Room-temperature ML-estimated high-frequency dielectric constant of GeP2S6: 3.81

The ML-estimated band-gap energy of Zr0.98Hf0.02NCl is close to 2.71 electronvolts.

The ML-estimated formation enthalpy of AgCo (Fm-3m) takes the value 0.30 eV per atom.

Reminder to self: ML-estimated thermal conductivity of Lu3Dy2I9Cl6 = 0.189 W/(m K).